Estimates for ideal, clean interfaces

- hexagonal GaN (11-20) deposited on orthorhombic InPO4 (011): ML-r2SCAN+rVV10 work of separation 1.08 J/m²
- tetragonal CuGaS2 (101) deposited on orthorhombic AlInN2 (100) [wurtzite (11-20)]: ML-r2SCAN+rVV10 work of separation 1.31 J/m²
- hexagonal NbSe2 (0001) deposited on cubic Cs2PtCl6 (111): ML-r2SCAN+rVV10 (remark: this method failed a lab check: work of separation) work of separation 0.25 J/m²
- P-1 Bi4O7(010) on Cmc21 Rb2Se3(110): ML-r2SCAN+rVV10 work of separation 0.66 J/m²
- rhombohedral CuRhO2 (10-14) deposited on cubic ZnS (110): ML-r2SCAN+rVV10 work of separation 1.05 J/m²
- cubic YH2 (111) deposited on hexagonal WSe2 (0001): ML-r2SCAN+rVV10 (remark: this method failed a lab check: work of separation) work of separation 0.62 J/m²
- cubic LaSe (100) deposited on zircon-type TaBO4 (110): ML-r2SCAN+rVV10 (remark: this method failed a lab check: work of separation) work of separation 1.17 J/m²
- cubic PbSe (100) deposited on cubic ErNiSb (110): ML-r2SCAN+rVV10 work of separation 1.27 J/m²
- Al (001)/C (0001) (graphite type): ML-r2SCAN+rVV10 (remark: this method failed its lab check) work of separation 0.33 J/m²
- rhombohedral LaCuO3 (10-14) deposited on cubic KCl (110): ML-r2SCAN+rVV10 (remark: this method failed a lab check: work of separation) work of separation 0.41 J/m²
- tetragonal Cu2ZnGeS4 (001) deposited on trigonal La2O3 (01-11): ML-r2SCAN+rVV10 work of separation 0.86 J/m²
- monoclinic Ni3Sn4 (001) deposited on tetragonal InGaAs2 (112) [zincblende (110)]: ML-r2SCAN+rVV10 (remark: this method failed a lab check: work of separation) work of separation 1.19 J/m²
- P-6m2 MoP(10-10) on R-3c TeO3(01-12): ML-r2SCAN+rVV10 (remark: this method failed a lab check: work of separation) work of separation 2.12 J/m²
- P4/mmm FePt(101) on Pm-3m TbHg(111): ML-r2SCAN+rVV10 work of separation 3.09 J/m²
- hexagonal Nb2GaC (10-10) deposited on trigonal HfSe2 (0001): ML-r2SCAN+rVV10 (remark: this method failed a lab check: work of separation) work of separation 0.93 J/m²
- P-4m2 Ga2AsP(100) [zincblende (110)] on Pnma PrScO3(100): ML-r2SCAN+rVV10 work of separation 1.41 J/m²
- monoclinic CuAl (001) deposited on cubic CuI (100): ML-r2SCAN+rVV10 (remark: this method failed a lab check: work of separation) work of separation 1.25 J/m²
- pyrite-type RuSe2 (100) deposited on orthorhombic Zn2SnO4 (001) [spinel (100)]: ML-r2SCAN+rVV10 work of separation 0.88 J/m²
- TaN (11-20) (P-62m) deposited on MoSi2-type TaNi2 (001): ML-r2SCAN+rVV10 work of separation 2.99 J/m²
- NiAl(110) on KTaO3(110) (cubic perovskite structure): ML-r2SCAN+rVV10 (remark: this method failed a lab check: a work of adhesion's change between two substrates) work of separation 0.91 J/m²
- Ca (001)/rock salt-structured SrO (001): ML-r2SCAN+rVV10 (remark: this method failed a lab check: a work of adhesion's change between two substrates) work of separation 0.6 J/m²
- cubic LuPd (100) deposited on orthorhombic Co2Si (001): ML-r2SCAN+rVV10 work of separation 3.65 J/m²
- I41/amd Sn(110) on Ccce AuSn4(001): ML-r2SCAN+rVV10 work of separation 0.98 J/m²
- cubic ZrMo2 (111) deposited on cubic HoTl (110): ML-r2SCAN+rVV10 work of separation 3.33 J/m²
- CsCl-type HoHg (100) deposited on antiperovskite Na3OCl (100): ML-r2SCAN+rVV10 (remark: this method failed a lab check: work of separation) work of separation 2.02 J/m²
- I4/mmm In(110) on I-42d CaGeN2(110): ML-r2SCAN+rVV10 (remark: this method failed a lab check: work of separation) work of separation 0.97 J/m²
- trigonal Te (10-10) deposited on rhombohedral GeSb2Te4 (0001): ML-r2SCAN+rVV10 work of separation 0.24 J/m²
- Fd-3m MgCu2(100) on Pm-3m Pd3Sn(100): ML-r2SCAN+rVV10 work of separation 3.29 J/m²
- P63/mmc Co(0001) on Pmmn CuTe(001): ML-r2SCAN+rVV10 work of separation 1.12 J/m²
- cubic YPo (100) deposited on tetragonal Fe2B (001): ML-r2SCAN+rVV10 work of separation 2.21 J/m²
- α-SeO2 (100) deposited on orthorhombic SrCaGe (001): ML-r2SCAN+rVV10 work of separation 2.83 J/m²
- orthorhombic Sb2S3 (100) deposited on orthorhombic ZnGeN2 (010): ML-r2SCAN+rVV10 work of separation 0.62 J/m²